Estimates from a network trained on simulations for known or invented materials (not first-principles results).

ML-DFT-r2SCAN gives In6Ga9Cu4Rh9 (R3) a reflectance dip wavelength of 511 nm. ML-DFT-r2SCAN gives Au3Ga2Al3 (Immm) a reflectance dip wavelength of 543 nm. ML-DFT-r2SCAN predicts that Cu2AlZn (P4/mmm) has a reflectance dip wavelength of 669 nm. ML-DFT-r2SCAN predicts that Au2Ni3Al2 (R-3m) has a reflectance dip wavelength of 431 nm. ML-DFT-r2SCAN predicts that V4Mo4Cr (I4/mmm) has a reflectance dip wavelength of 411 nm. ML-DFT-r2SCAN predicts that ZnHf2Nb (P4/mmm) has a reflectance dip wavelength of 537 nm. ML-DFT-r2SCAN predicts that ZrMnSb (P-6m2) has a reflectance dip wavelength of 477 nm. ML-DFT-r2SCAN gives PdVSe4 (P-3m1) a reflectance dip wavelength of 547 nm. ML-DFT-r2SCAN gives ScIrIn5 (P4/mmm) a reflectance dip wavelength of 485 nm. ML-DFT-r2SCAN gives Sc4InNi12 (Im-3m) a reflectance dip wavelength of 462 nm. ML-DFT-r2SCAN gives FeSrCuSi3 (Fmmm) a reflectance dip wavelength of 506 nm. ML-r²SCAN+rVV10 predicts that Sr2H4InBi3 (P-4m2) has a reflectance dip wavelength of 559 nm. ML-DFT-r2SCAN gives Zn5Co6Sn (Cmmm) a reflectance dip wavelength of 458 nm. ML-DFT-r2SCAN predicts that Y2HfPd3Si4 (P-4m2) has a reflectance dip wavelength of 560 nm. ML-DFT-r2SCAN predicts that ScRh2PdSi (P4/mmm) has a reflectance dip wavelength of 521 nm. ML-DFT-r2SCAN predicts that Ca3Ge4Ir6Pd8Au (Pm) has a reflectance dip wavelength of 531 nm. ML-DFT-r2SCAN gives SrCo3Ge2 (Imma) a reflectance dip wavelength of 464 nm. ML-DFT-r2SCAN predicts that YRhIn (P-62m) has a reflectance dip wavelength of 623 nm. ML-DFT-r2SCAN gives Mg30TiW3Se3 (P-62m) a reflectance dip wavelength of 532 nm. ML-DFT-r2SCAN predicts that Ti2Pd2Pt2MgAl (P-4m2) has a reflectance dip wavelength of 454 nm. ML-DFT-r2SCAN predicts that Ca8Sc2V2Co2Ni3Pd2 (F-43m) has a reflectance dip wavelength of 464 nm. ML-DFT-r2SCAN gives Ba4SrZr5Bi (P6mm) a reflectance dip wavelength of 526 nm. ML-DFT-r2SCAN predicts that HoNiSi (Pnma) has a reflectance dip wavelength of 482 nm. ML-DFT-r2SCAN predicts that La2RhPdPt4 (Amm2) has a reflectance dip wavelength of 500 nm.